Estimates, from a fitted model

Columns: ML-estimated enthalpy of formation [eV/atom]; ML-estimated thermal conductivity [W/(m K)]; ML-estimated Debye temperature [kelvins]; ML-estimated bulk modulus [GPa]
Sb1 Te1 -0.12, 1.05, 170, 38
Nb0.6858Zr0.0762B2 (P6/mmm) -0.68, 57, 860, 250
X1-gadolinium oxyorthosilicate -3.7, 2.69, 410, 120
Ba1 Eu2 Ge2 O10 Sn1 -2.7, 2.58, 370, 110
S₀.₂NO₁.₆₇ -0.20, 1.83, 220, 11
In3 Mn7 -0.04, 8.8, 300, 80
Ce2CrN3 (Immm) -1.6, 4.24, 430, 160
Sn1 Te3 -0.17, 3.62, 150, 27
Pd3 Ti5 -0.45, 21.7, 330, 150
Cu3 Er1 S4 -0.9, 7.0, 270, 80
Bi6 O16 Sr7 -2.2, 1.92, 260, 50
Ba5 Mg1 -0.03, 10.1, 120, 10
BiSe₀.₀₉IS₀.₉₁ -0.40, 0.66, 140, 24
B8 Li2 Mn5 -0.42, 21.0, 740, 150
CuSb2 -0.03, 26.1, 240, 71
CdBi 0.01, 10.2, 120, 35
F1 O1 Tb1 -4.2, 5.00, 410, 140
Mo3Si4 -0.44, 29.5, 680, 210
Sn3 Ti4 -0.48, 2.32, 340, 110
N3 V4 -1.1, 21.0, 710, 260
Cl2 I3 Mg1 Rh1 -0.9, 0.92, 150, 19
NiSi3 -0.21, 29.1, 540, 130
P2Sb5 -0.01, 6.6, 220, 39
OsBr4 -0.31, 1.41, 120, 13